Machine-learning estimates, not calculations

compound; symmetry; system; functional; remark; result
silicon; -; nearest-neighbor pair of an extra, interstitial iron atom and an As_Si substitution; ML-estimated HSE06; shallow levels aren't counted; ε(+2/+1) referenced to the valence band edge 0.29 eV
monoclinic ZrO2; P21/c; substitutional C on the O site with Sn substituting for Zr as its nearest neighbour; ML-HSE06; -; pair binding energy (C_O(-2) + Sn_Zr(0) → C_O–Sn_Zr(-2)) 0.89 eV
m-HfO2; -; Be on Hf's site next to interstitial K; estimated HSE06; -; complex binding energy with E_F at the conduction band's bottom 1.41 eV
hexagonal La2O3; P-3m1; Ni_i defect next to Ge substituting for La; ML-estimated HSE06; shallow levels aren't counted; energy of the +1/-1 transition above the valence band top 3.4 eV
diamond; -; extra Cl atom between lattice sites paired with S substituting for C at nearest-neighbour distance; ML-HSE06; -; binding energy, neutral complex from neutral partners 2.31 eV
α-Al2O3; -; Re replacing an Al atom paired with Ti at an Al site; ML-HSE06; shallow levels aren't counted; E_C − ε(-2/-3) 0.34 eV
wurtzite AlN; -; single Y atom replacing Al adjacent to As occupying one N site; estimated HSE06; -; binding energy (Fermi level at the valence band's top) 0.96 eV
wurtzite GaN; P63mc; nearest-neighbour configuration of the F-on-N substitution and the Ni_i defect; ML-HSE06; -; energy released by the reaction F_N(+2) + Ni_i(+1) → F_N–Ni_i(+3) -1.18 eV
quartz (SiO2); P3221; interstitial Be next to interstitial N; estimated HSE06; -; binding energy (Fermi level at the conduction band's bottom) 0.92 eV
β-Si3N4; -; interstitial K in the first coordination shell of Sn on the Si sublattice; estimated HSE06; shallow levels aren't counted; E(-1/-3) − E_VBM 5.66 eV
β-Ga2O3; -; N at a site normally held by O as a nearest neighbour of Mo occupying one Ga site; ML-predicted HSE06; shallow levels aren't counted; thermodynamic charge transition level (+2/+1) from the valence band 2.23 eV
litharge-type SnO; -; single C interstitial directly beside the Sb_Sn substitutional defect; surrogate HSE06; -; binding energy of the pair in charge state +1 0.36 eV
4H-SiC; P63mc; nearest-neighbor pair of an oxygen atom at an interstitial site and sulfur replacing a silicon atom; ML-predicted HSE06; -; binding energy in the neutral charge state 2.47 eV
CdTe; F-43m; Re on interstitial sites carrying total charge 0, zinc-blende; surrogate r2SCAN; -; rate-limiting migration barrier 0.87 eV
cubic Y2O3; Ia-3; Cd on Y's site next to Ga on O's site; surrogate HSE06; -; neutral binding energy 3.75 eV
ZB GaAs; -; Br on As's site next to Te on As's site; estimated HSE06; shallow levels aren't counted; location of ε(+3/+1) above the valence band edge 0.73 eV
2H-WS2; -; nearest-neighbour pair of Si substituting for S and an extra N atom between lattice sites; ML-HSE06; -; pair binding energy for a Fermi level at mid-gap 1.55 eV
cubic Sc2O3; -; Cl on O's site next to interstitial Co; estimated HSE06; shallow levels aren't counted; energy of the -1/-2 transition above the valence band top 5.53 eV
zinc-blende ZnSe; -; Te occupying one Se site immediately neighbouring substitutional Ti on the Zn site; ML-HSE06; shallow levels aren't counted; transition level for +2/+1 relative to the VBM 0.93 eV
ZnS; F-43m; Cu migration by the interstitial mechanism, zinc-blende, charge +2; ML-estimated r2SCAN; -; energy barrier for diffusion (excluding formation) 0.47 eV
zinc-blende BN; -; Cl substituting for N beside Ca at a B site; surrogate HSE06; -; binding energy when E_F lies at mid-gap 2.22 eV
GaP; F-43m; vacancy-mediated Zr_Ga (V_Ga partner) carrying total charge -2, zinc-blende; ML-predicted HSE06; -; migration barrier 2.21 eV
Hf0.5Zr0.5O2 in hafnia's polar orthorhombic form, with Hf and Zr in alternate (001) planes; -; single Sc atom replacing Hf next to the F_i defect; ML-HSE06; -; charge-conserving binding energy for Sc_Hf(-1) + F_i(-1) → Sc_Hf–F_i(-2) 0.03 eV
molybdenite (MoS2); P63/mmc; Zn on the Mo sublattice next to the P_S substitutional defect; ML-predicted HSE06; -; binding energy for P_S(-1) + Zn_Mo(0) + h⁺ → P_S–Zn_Mo(0) 1.12 eV